# Approximate values from a learned model for real and hypothetical materials

We ran ML-r2SCAN+rVV10 on AgSbS [Pbcn, #60] and found that its shear modulus is 10.6 GPa. When Cu and Si on each other's sites in LaCu2Si2 (lanthanum copper silicide) [I4/mmm, #139] (charge: 0) is calculated with ML-r²SCAN, the energy to exchange two nearby atoms is 1.28 eV. When a (010)-oriented surface of Mg-Ag-Sn-Au compound Mg5AgSn2Au4 [Cm, #8] is calculated with an ML model of the study of adsorption in HSE06+D4 (starting from r2SCAN's structures), the adsorption energy of S by HSE06+D4 is -1.42 eV. When Fm-3m KF(100) on R-3m RbSmO2(10-14) is calculated with ML-r2SCAN+rVV10 with HSE06 band edges (remark: 4f levels left out), the valence offset (film less substrate) is -3.58 eV. When a nitrogen substitutional on oxygen (N(O)) in LaCuO2 (lanthanum copper oxide) [R-3m, #166] (optimal growth conditions for forming the defect) is calculated with ML-r2SCAN with HSE06 band edges (remark: further charges may be stable), the formation energy with Fermi level in mid gap is 3.85 eV. When a-Si40Sb28Te32 is calculated with ML-HSE06 (remark: a learned potential made the glass), the predicted gap without tail states is 1.41 eV. When La6Ta2Ge5Pt20 [R3m, #160] is calculated with ML-r²SCAN, the plasma frequency is 2.19 eV. When a chromium substitutional on magnesium (Cr(Mg)) in MgZnTeSe [R3m, #160] is calculated with ML-r2SCAN+rVV10 with HSE06 band edges (remark: further charges may be stable), the transition level above valence band (0/-1) is 1.58 eV. When a-Nb0.94B0.06O1.195N0.83 is calculated with ML-r2SCAN+rVV10 (remark: a learned potential made the glass), the Young's modulus is 117 GPa. When a neutral yttrium vacancy (V(Y)) in YPtSi (yttrium platinum silicide) [P4/nmm, #129] (at the Y-rich extreme) is calculated with ML-r²SCAN, the formation energy is 4.00 eV. When LaSO3 [R3, #146] is calculated with ML-DD-RSH-CAM with spin-orbit coupling, the predicted band gap is 6.16 eV. When GaVMoO6 (gallium vanadium molybdenum oxide) [P4_2nm, #102] is calculated with ML-r2SCAN+U and HSE06, the static dielectric constant is 68.